PbTiGe₄O₁₂ (C2/m) was studied in ML-hybrid DFT (HSE06), where its predicted band gap equals 2.9 eV.